# Neural-network predictions for real and hypothetical materials (not simulated directly)

RbCdCl3 [Pnma]
functional: ML-r²SCAN and r²SCAN+rVV10
ε(0): 7.0

Mg$_{2}$Zn$_{3}$Mo$_{3}$S$_{8}$ [I$\bar{4}$c2, No. 120]
functional: ML-r²SCAN and HSE06
ε(0): 9.5